Q: What does ML-DFT-r2SCAN give for intermetallic FeIr$_{6}$Zn (P4/mmm)?
A: The plasma frequency ω$_{p}$ is 4.36 eV.

Q: What does ML-DFT-r2SCAN give for Th$_{8}$Si$_{7}$Ge (Pnma) (remark: without LO-TO splitting)?
A: The highest phonon wavenumber at q = 0 (without LO–TO splitting) is 324 1/cm.

Task: estimate the ML-DFT-r2SCAN result for the Ir$_{3}$Y/a-HfO$_{2}$ interface (remark: a learned potential made the glass).
Answer: unrelaxed work of adhesion 3.04 J m-2

Task: estimate the ML-DFT-r2SCAN result for the ZnO (000-1)/ScGe interface.
Answer: interfacial energy -5.36 J m-2

Task: estimate the ML model of the study of adsorption in HSE06+D4 (starting from r2SCAN's structures) result for the (010) surface of Tb2Ga2Cd (Cmmm).
Answer: ΔE_F* (HSE06+D4) -2.37 eV

Q: What does ML-DFT-HSE06 give for sodium hafnium telluride (Na$_{2}$HfTe$_{3}$) (C2/m)?
A: The predicted electronic band gap is 1.55 eV.

Task: estimate the ML-DFT-HSE06 result for the (201) surface of (SF6)(F2) (C2/m) (from the bulk band edges).
Answer: E$_{vac}$ − E$_{VBM}$ 10.83 eV

Q: What does ML-DFT-r2SCAN give for a (321)-oriented surface of intermetallic U$_{4}$ReOs$_{3}$ (Im-3m)?
A: The surface energy γ is 1.88 J m-2.

Q: What does ML-DFT-r2SCAN give for Si and Mn on each other's sites in CeMn2Si2 (I4/mmm) (charge: 0)?
A: The formation energy of a close antisite pair is 2.27 eV.

Task: estimate the ML-r2SCAN+U result for NiSe$_{2}$O$_{7}$ (P2$_{1}$/c).
Answer: shear modulus 24.5 GPa

Task: estimate the ML-r2SCAN+U result for magnesium zinc vanadium sulfide (Mg$_{6}$ZnVS$_{8}$) (P4/mmm) (remark: without LO-TO splitting).
Answer: highest phonon wavenumber at q = 0 (without LO–TO splitting) 362 1/cm

Q: What does ML-DFT-PBEsol give for a (001)-oriented surface of BPd (P4/nmm)?
A: The E$_{vac}$ − E$_{F}$ is 4.63 eV.

Task: estimate the ML-DFT-r2SCAN result for amorphous Si$_{64}$As$_{10}$Se$_{26}$ (remark: a learned potential made the glass).
Answer: static k value 10.9

Task: estimate the ML-r2SCAN with HSE06 band edges result for the Sb$_{Ga}$ defect in GaSbO$_{4}$ (C2/c) (remark: further charges may be stable).
Answer: charge-state transition level (+/0) referenced to the VBM 2.77 eV

Q: What does ML-DFT-r2SCAN give for copper nitride (Cu$_{4}$N) (Pm-3m) (remark: without LO-TO splitting)?
A: The highest phonon wavenumber at q = 0 (without LO–TO splitting) is 632 1/cm.

Task: estimate the ML-r2SCAN with hybrid band edges result for the a-Y$_{0.6}$Sc$_{0.4}$Si$_{1.5}$/AlGaAs$_{2}$ interface (remark: a learned potential made the glass; this method failed a lab check).
Answer: electron barrier height 0.82 eV